Approximate values from a learned model

| Compound | Symmetry | System | Method | Remark | Result |
|---|---|---|---|---|---|
| InAs/CdS<sub>0.5</sub>Se<sub>0.3125</sub>Te<sub>0.1875</sub> heterojunction on a (001) In<sub>0.4375</sub>Ga<sub>0.5625</sub>As substrate | - | - | ML-HSE06+SOC | this method failed a lab check | valence band discontinuity ΔE<sub>v</sub> (positive if higher in the first layer) 0.76 eV |
| AlP/MgS on GaAs0.5P0.5(110) | - | - | ML-HSE06+SOC | this method failed a lab check | valence band discontinuity ΔE<sub>v</sub> (positive if higher in the first layer) 1.82 eV |
| NNi<sub>2</sub>Ta<sub>4</sub> | No. 227 | - | ML-r2SCAN | - | compression modulus 263 GPa |
| film of rhombohedral LaAlO<sub>3</sub>(01-12) on SnSe(010) (Cmcm) | - | - | ML-r2SCAN+rVV10 | this method failed a lab check | work of separation 0.99 J m⁻² |
| MnNiO<sub>8</sub>S<sub>2</sub> | No. 164 | (0001) surface, from the bulk band edges | ML-HSE06 | - | E<sub>vac</sub> − E<sub>VBM</sub> 7.27 eV |
| HgO<sub>3</sub>Zn | No. 167 | (11-20) surface | ML-r2SCAN | - | surface formation energy 0.62 J m⁻² |
| monolayer GeSe contacted by Cu(110) | - | - | ML-r2SCAN+rVV10 with HSE06 band edges | this method failed a lab check | electron barrier height 0.86 eV |
| Ba<sub>2</sub>FN | No. 227 | N self-interstitial | ML-r2SCAN with HSE06 band edges | further charges may be stable | (0/1−) charge transition level above the VBM 1.30 eV |
| crystalline Ta<sub>3</sub>Ni/ZrO<sub>2</sub> | - | - | ML-r2SCAN | a learned potential made the glass | rigid work of separation 3.80 J m⁻² |
| La<sub>3</sub>O<sub>8</sub>Pu | No. 63 | - | ML-HSE06, on the structure from r2SCAN+U | - | electronic dielectric constant 4.59 |
| I4/mmm SrGa4(101) on P63/mmc MnTe(0001) | - | - | ML-r2SCAN+rVV10 with HSE06 band edges | this method failed a lab check | electron barrier height 0.75 eV |
| Ir | Fm-3m | dilute Zr solute | ML-r2SCAN | - | heat of solution with respect to the pure elemental solute -2.32 eV |
| Ca3ZnGe12 | P4/mmm | - | ML-r2SCAN | - | ΔE<sub>f</sub> -0.11 eV per atom |
| VRh5Ir6 | Immm | - | ML-PBEsol | - | predicted bandgap energy 0.00 eV |
| amorphous 50SiO<sub>2</sub>·48MgO·2Y<sub>2</sub>O<sub>3</sub> | - | - | an ML model of a learned potential | - | density ρ 2.74 g/cc |
| Ba7Zr14Zn7Cu3Pt7 | Cmcm | - | ML-r2SCAN | - | ΔE<sub>f</sub> -0.52 eV per atom |
| Yb3Al2B4S12 | P212121 | - | ML-r2SCAN | - | ε<sub>s</sub> 11.0 |
| Be<sub>24</sub>Cd<sub>4</sub>CrO<sub>32</sub>V<sub>3</sub> | No. 139 | - | ML-r2SCAN+U | - | modulus of elasticity in shear 101 GPa |
| PbSnO<sub>3</sub>/PbTiO<sub>3</sub> heterojunction on a (001) NdScO<sub>3</sub> substrate | - | - | an ML model of a dielectric-dependent hybrid+SOC | this method failed a lab check | valence band discontinuity ΔE<sub>v</sub> (positive if higher in the first layer) -0.54 eV |
| InGaAs (In fraction 0.5625)/In<sub>0.625</sub>Al<sub>0.375</sub>As<sub>0.625</sub>Sb<sub>0.375</sub> heterojunction on a (001) GaSb substrate | - | - | ML-HSE06+SOC | this method failed a lab check | conduction band discontinuity ΔE<sub>c</sub> (positive if higher in the second layer) 0.57 eV |
| In2Ga6HgP12 | P-1 | P on Ga's site | ML-r2SCAN with HSE06 band edges | further charges may be stable | (1+/0) charge transition level above the VBM 0.97 eV |
| Sr8ZnGa2 | C2/m | - | ML-r2SCAN | - | predicted bandgap energy 0.00 eV |
| GaAs0.875P0.125/Al0.125Ga0.875P0.8125Sb0.1875 on In0.25Al0.75As(001) | - | - | ML-HSE06+SOC | this method failed a lab check | conduction band discontinuity ΔE<sub>c</sub> (positive if higher in the second layer) 0.14 eV |
| Au<sub>5</sub>Sn/c-BN(001) interface | - | - | ML-r2SCAN with HSE06 band edges | this method failed a lab check | electron barrier height 3.31 eV |
| AlAs<sub>14</sub>I<sub>2</sub>O<sub>4</sub>Rb<sub>10</sub> | No. 61 | - | ML-r2SCAN | - | r2SCAN electronic dielectric constant 3.88 |
| film of cubic RbI(100) on orthorhombic BiNbO<sub>4</sub>(010) | - | - | ML-r2SCAN+rVV10 | this method failed a lab check | work of separation 0.36 J m⁻² |
| Au<sub>2</sub>InSc<sub>3</sub> | No. 164 | (10-10) surface | ML-r2SCAN | - | surface formation energy 1.30 J m⁻² |
| B<sub>4</sub>HoN<sub>2</sub>Y | No. 166 | (10-17) surface | ML-PBEsol | - | surface formation energy 1.79 J m⁻² |
| Dy2Be2Pd | P4/mbm | - | ML-r2SCAN | - | modulus of elasticity in shear 29.1 GPa |
| As<sub>2</sub>HgLu<sub>2</sub>MgSe<sub>2</sub> | No. 148 | neutral Se vacancy, Se-rich | ML-r2SCAN+rVV10 | - | energy of formation 3.79 eV |
| Be<sub>6</sub>O<sub>8</sub>Si | No. 36 | - | ML-r2SCAN | - | electronic dielectric constant 2.86 |
| cubic Pd<sub>13</sub>Te<sub>3</sub>(100) contact on tetragonal KN<sub>3</sub>(100), fit 2 | - | - | ML-r2SCAN+rVV10 with HSE06 band edges | this method failed a lab check | electron barrier height 2.92 eV |